Estimated by a model fitted to DFT

When the SrNbO3(010) (Pnma)/ZrSi(010) (Cmcm) interface is calculated with ML-r2SCAN+rVV10, the work of separation per unit area is 1.81 J/m2.
When the BaAgP(0001) (P6_3/mmc)/CeO2(111) (Fm-3m) interface is calculated with ML-r2SCAN+rVV10, the work of separation per unit area is 0.82 J/m2.
When P63/mmc Er(0001) on Fm-3m Rb2S(111) is calculated with ML-r2SCAN+rVV10 (remark: this method failed a lab check: work of separation), the work of separation per unit area is 0.45 J/m2.
When the Mo2N(101) (I4_1/amd)/Na2S(110) (Fm-3m) interface is calculated with ML-r2SCAN+rVV10 (remark: this method failed a lab check: work of separation), the work of separation per unit area is 1.51 J/m2.
We ran ML-r2SCAN+rVV10 on the AlN(10-10) (P6_3mc)/GaF3(01-12) (R-3c) interface and found that its work of separation per unit area is 1.63 J/m2.
When P42/mnm CoGa3(001) on Pm-3m ScPt3(100) is calculated with ML-r2SCAN+rVV10, the work of separation per unit area is 4.15 J/m2.
When P4/mmm SrNb4O6(001) on Fm-3m NaH(100) is calculated with ML-r2SCAN+rVV10 (remark: this method failed a lab check: work of separation), the work of separation per unit area is 1.06 J/m2.
We ran ML-r2SCAN+rVV10 on Im-3m Nb(110) on P-3m1 Ta2C(01-11) and found that its work of separation per unit area is 4.3 J/m2.
When CuZn(110) on MgF2(110) (rutile structure) is calculated with ML-r2SCAN+rVV10 (remark: this method failed a lab check: a work of adhesion's change between two substrates), the interface separation energy is 0.47 J/m2.
We ran ML-r2SCAN+rVV10 on the FeRh(100) (Pm-3m)/Bi2O2Se(101) (I4/mmm) interface (remark: this method failed a lab check: work of separation) and found that its work of separation per unit area is 2.13 J/m2.
When the LaPd3(111) (Pm-3m)/Zr3O(0001) (R-3c) interface is calculated with ML-r2SCAN+rVV10, the work of separation per unit area is 3.3 J/m2.
When the DyH2(110) (Fm-3m)/MoTe2(001) (P2_1/m) interface is calculated with ML-r2SCAN+rVV10, the work of separation per unit area is 0.98 J/m2.
When the FePd(001) (P4/mmm)/AgAlSe2(101) (I-42d) interface is calculated with ML-r2SCAN+rVV10 (remark: this method failed a lab check: work of separation), the work of separation per unit area is 1.8 J/m2.
We ran ML-r2SCAN+rVV10 on the Pd5B2(201) (C2/c)/HoHg(111) (Pm-3m) interface and found that its work of separation per unit area is 3.3 J/m2.
When the YbIn(111) (Pm-3m)/LaNbO4(010) (C2/c) interface is calculated with ML-r2SCAN+rVV10 (remark: this method failed a lab check: work of separation), the work of separation per unit area is 0.95 J/m2.
When the Ba3SnO(111) (Pm-3m)/YNi2(111) (Fd-3m) interface is calculated with ML-r2SCAN+rVV10, the work of separation per unit area is 1.87 J/m2.
We ran ML-r2SCAN+rVV10 on the TiNiSn(100) (F-43m)/Te(10-10) (P3_121) interface and found that its work of separation per unit area is 1.86 J/m2.
We ran ML-r2SCAN+rVV10 on the interface between CuPd(110) and Ta3N5(110) (remark: this method failed its lab check) and found that its interface separation energy is 1.82 J/m2.
We ran ML-r2SCAN+rVV10 on the Cu3Au(100) (Pm-3m)/Sr3GeO(010) (Pnma) interface (remark: this method failed a lab check: work of separation) and found that its work of separation per unit area is 1.31 J/m2.
We ran ML-r2SCAN+rVV10 on the Ta2Ni(110) (I4/mcm)/V2GaC(0001) (P6_3/mmc) interface and found that its work of separation per unit area is 5.64 J/m2.
We ran ML-r2SCAN+rVV10 on the Sr2Ge(100) (Pnma)/Be2C(111) (Fm-3m) interface and found that its work of separation per unit area is 0.58 J/m2.
We ran ML-r2SCAN+rVV10 on Fm-3m LiF(100) on P63/mmc LaSeF(10-10) and found that its work of separation per unit area is 0.32 J/m2.
We ran ML-r2SCAN+rVV10 on the CuInSe2(110) (I-42d)/YNiBi(110) (F-43m) interface and found that its work of separation per unit area is 1.36 J/m2.
When the InTe(100) (Fm-3m)/CaAgP(10-10) (P-62m) interface is calculated with ML-r2SCAN+rVV10 (remark: this method failed a lab check: work of separation), the work of separation per unit area is 1.16 J/m2.